Machine-learning estimates, not calculations

ferroelectric orthorhombic HfO2, chromium atom at an interstitial site beside carbon replacing an oxygen atom by ML-HSE06 -> pair binding energy (C_O(0) + Cr_i(+1) → C_O–Cr_i(+1)) 2.22 eV
SiC, Fe_C–V_C complex with charge +2, 3C by estimated r2SCAN -> rate-limiting migration barrier 5.85 eV
α-Al2O3, one O atom in place of a host Al atom and Sc occupying one Al site side by side by ML-HSE06 (remark: shallow levels aren't counted) -> transition level above valence band (+1/0) 3.03 eV